Rough figures, taken from calculations and perturbed at random.

The approximate HSE06 number for the segregation energy E_seg from the GaN interior of Sn replacing Ga or In at the interface of In0.25Ga0.75N grown on GaN(0001) (2.85×10¹⁴ per cm²) is -0.3 eV.
The value we adopt for the approximate r2SCAN segregation energy E_seg from the In0.5Al0.5As interior of F_i at the In0.5Al0.5As/InP(001) heterointerface (1.43×10¹⁴ per cm²) is 0.0 eV.
The short answer is that the approximate r2SCAN segregation energy E_seg from the Si0.75Ge0.25 interior for interstitial oxygen at the interface of Si0.75Ge0.25 grown on (001)-oriented silicon (0.84×10¹⁴ per cm²) (remark: the alloy is an ordered stand-in; a nearly equal site gives another shift) is about 0.03 eV.
For gallium substituted for germanium or silicon at the interface of Si0.5Ge0.5 grown on Si(001) (1.69×10¹⁴ per cm²) (remark: the alloy is an ordered stand-in), the ΔE_seg (bulk Si → interface) at the approximate r2SCAN level of theory is -0.3 eV.
Question: For interstitial oxygen at the interface of Si0.5Ge0.5 grown on (001)-oriented germanium (1.55×10¹⁴ per cm²) (remark: the alloy is an ordered stand-in), what is the segregation energy E_seg from the Si0.5Ge0.5 interior in approximate HSE06? Answer: about -0.1 eV.
Applied to O replacing As or P at the interface of In0.5Ga0.5As grown on InP(001) (1.43×10¹⁴ per cm²), approximate HSE06 gives the segregation energy E_seg from the InP interior as 0.0 eV.
According to approximate HSE06, the ΔE_seg (bulk Ge → interface) for Si in place of Ge at the interface of GaAs on Ge(110) (1.46×10¹⁴ per cm²) equals -0.08 eV.
Estimated ΔE_seg (bulk Ge → interface) for the Si0.5Ge0.5/Ge(001) heterojunction with an interfacial Ge or Si atom replaced by Bi (1.55×10¹⁴ per cm²) (remark: the alloy is an ordered stand-in) (approximate HSE06): about -0.06 eV.
If approximate r2SCAN is used for antimony substituted for germanium or silicon at the interface of Si0.75Ge0.25 grown on Si(110) (1.19×10¹⁴ per cm²) (remark: the alloy is an ordered stand-in), the resulting segregation energy E_seg from the Si0.75Ge0.25 interior is about 0.00 eV.
Turning to carbon substituted for germanium or silicon at the interface of Si0.5Ge0.5 grown on Si(111) (0.65×10¹⁴ per cm²) (remark: the alloy is an ordered stand-in), the approximate r2SCAN segregation energy E_seg from the Si0.5Ge0.5 interior amounts to about -0.10 eV.
With exchange and correlation described by approximate r2SCAN, the segregation energy E_seg from the GaN interior for H_i at the In0.25Ga0.75N/GaN(0001) heterointerface (0.95×10¹⁴ per cm²) is -0.6 eV.
Note on the In0.5Al0.5As/In0.5Ga0.5As(001) heterostructure with an interfacial As atom replaced by S (0.72×10¹⁴ per cm²): segregation energy E_seg from the In0.5Al0.5As interior with approximate r2SCAN is about 0.0 eV.
If you need the segregation energy E_seg from the Si0.5Ge0.5 interior for magnesium substituted for germanium or silicon at the interface of Si0.5Ge0.5 grown on Si(111) (0.65×10¹⁴ per cm²) (remark: the alloy is an ordered stand-in), approximate r2SCAN gives 0.07 eV.
The approximate HSE06 value of the segregation energy E_seg from the Si0.5Ge0.5 interior for antimony substituted for germanium or silicon at the interface of Si0.5Ge0.5 grown on Si(110) (1.19×10¹⁴ per cm²) (remark: the alloy is an ordered stand-in) is -0.07 eV.
We report the approximate r2SCAN segregation energy E_seg from the Si0.5Ge0.5 interior for Be in place of Ge or Si at the interface of Si0.5Ge0.5 on Si(110) (1.19×10¹⁴ per cm²) (remark: the alloy is an ordered stand-in) as about 0.11 eV.
The approximate r2SCAN functional places the ΔE_seg (bulk Si → interface) for indium substituted for germanium or silicon at the interface of Si0.5Ge0.5 grown on Si(111) (1.95×10¹⁴ per cm²) (remark: the alloy is an ordered stand-in) at about -0.26 eV.
With the approximate HSE06 functional, the segregation energy E_seg from the GaAs interior for Fe replacing Ga or In at the interface of In0.25Ga0.75As grown on GaAs(001) (1.56×10¹⁴ per cm²) works out to about -0.1 eV.
